ML-DFT-r2SCAN predicts that Ga2CS (I-42d) has a directionally averaged lattice thermal conductivity κ_l at 300 K for a monoisotopic composition (Peierls–Boltzmann equation, r2SCAN) of 30 W/(m·K).

ML-r2SCAN+rVV10 gives Cs2GeSe3 (P-1) (at 300 K) a lattice thermal conductivity κ_pure of isotopically pure material of 0.4 W/(m·K).

ML-DFT-r2SCAN gives CsFeSeS (P21/c) (temperature: 300) a directionally averaged lattice thermal conductivity κ_l at 300 K for a monoisotopic composition (Peierls–Boltzmann equation, r2SCAN) of 0.9 W/(m·K).

ML-DFT-r2SCAN predicts that LaMoO4Br (P-1) has a directionally averaged lattice thermal conductivity κ_l at 300 K for a monoisotopic composition (Peierls–Boltzmann equation, r2SCAN) of 1.1 W/(m·K).

ML-DFT-r2SCAN predicts that TlBiSe2 (R-3m) (temperature: 300) has a directionally averaged lattice thermal conductivity κ_l at 300 K for a monoisotopic composition (Peierls–Boltzmann equation, r2SCAN) of 0.9 W/(m·K).

ML-r2SCAN+rVV10 predicts that Be2SSe (P-4m2) (temperature: 300) has a directionally averaged lattice thermal conductivity κ_l at 300 K for a monoisotopic composition (Peierls–Boltzmann equation, r2SCAN) of 103 W/(m·K).

ML-r2SCAN+rVV10 gives Ag2CdSnTe3S (Cm) a directionally averaged lattice thermal conductivity κ_l at 300 K for a monoisotopic composition (Peierls–Boltzmann equation, r2SCAN) of 0.7 W/(m·K).

ML-DFT-r2SCAN predicts that KBSe2O8 (C2/m) (at 300 K) has a lattice thermal conductivity κ_pure of isotopically pure material of 1.3 W/(m·K).